Machine-learning estimates, not calculations

ML-predicted r2SCAN+rVV10 predicts that the disilicon dinitride oxide (010)/nickel(001) interface (remark: this method failed its lab check) has a separation work of 2.6 J/m². ML-predicted r2SCAN+rVV10 gives P4/mmm FePt(001) on Fm-3m InTe(111) an ideal work of separation (W_sep) of 2.4 J/m². ML-predicted r2SCAN+rVV10 predicts that niobium triselenide (001) [P21/m] covered by Co2FeSi(111) [Fm-3m] has an ideal work of separation (W_sep) of 1.9 J/m². ML-predicted r2SCAN+rVV10 gives Gd2BiO2(103) [I4/mmm] covered by SrSn(010) [Cmcm] an ideal work of separation (W_sep) of 0.9 J/m². ML-predicted r2SCAN+rVV10 predicts that zinc(0001) [P63/mmc] covered by ScPd3(100) [Pm-3m] has an ideal work of separation (W_sep) of 3 J/m². ML-predicted r2SCAN+rVV10 predicts that Ca3SnO(110) [Pm-3m] covered by lanthanum oxyfluoride (101) [P4/nmm] has an ideal work of separation (W_sep) of 0.6 J/m². ML-predicted r2SCAN+rVV10 predicts that V3Ge(100) [Pm-3n] covered by cobalt(100) [Fm-3m] has an ideal work of separation (W_sep) of 4.7 J/m². ML-predicted r2SCAN+rVV10 predicts that argon(100) [Fm-3m] covered by zirconia(100) [Pca21] has an ideal work of separation (W_sep) of 0.2 J/m². ML-predicted r2SCAN+rVV10 gives P-3m1 La2O2S(0001) on P63/mmc CaIn2P2(0001) an ideal work of separation (W_sep) of 0.8 J/m². ML-predicted r2SCAN+rVV10 predicts that bismuth selenide (0001) [R-3m] covered by tungsten disulfide (0001) [P63/mmc] has an ideal work of separation (W_sep) of 0.3 J/m². ML-predicted r2SCAN+rVV10 predicts that R-3m AgInO2(01-12) on Fm-3m CeO2(111) has an ideal work of separation (W_sep) of 1.1 J/m². ML-predicted r2SCAN+rVV10 gives Ti5Se4(110) [I4/m] covered by zirconium monogermanide (010) [Pnma] an ideal work of separation (W_sep) of 1.5 J/m². ML-predicted r2SCAN+rVV10 predicts that beryllium oxide (0001)A [P63mc] covered by tantalum hemicarbide (0001) [P-3m1] (remark: this method failed a lab check: work of separation) has an ideal work of separation (W_sep) of 3.2 J/m². ML-predicted r2SCAN+rVV10 predicts that ditungsten carbide (010) [Pbcn] covered by molybdenum(100) [Im-3m] has an ideal work of separation (W_sep) of 5.4 J/m². ML-predicted r2SCAN+rVV10 predicts that silicon diselenide (110) [Ibam] covered by zinc ferrite (100) [Fd-3m] has an ideal work of separation (W_sep) of 0.4 J/m². ML-predicted r2SCAN+rVV10 gives RbO(011) [Immm] covered by BaNbO3(111) [Pm-3m] (remark: this method failed a lab check: work of separation) an ideal work of separation (W_sep) of 0.6 J/m².